Estimated by a model fitted to DFT

* 4H-SiC (space group P63mc), interstitial C next to interstitial K: ML-HSE06 (remark: shallow levels aren't counted) transition level below conduction band (+3/+2) 2.86 eV
* ZnTe, Ge_Zn-Cu_i pair: ML-predicted HSE06 (remark: shallow levels aren't counted) transition level below conduction band (+1/-1) 0.27 eV
* zircon-type ZrSiO4, C_Si-Ti_Si pair: ML-predicted HSE06 (remark: shallow levels aren't counted) transition level below conduction band (-1/-2) 0.52 eV
* GaAs, As_Ga-V_Ga pair: estimated HSE06 (remark: shallow levels aren't counted) transition level below conduction band (-1/-2) 0.16 eV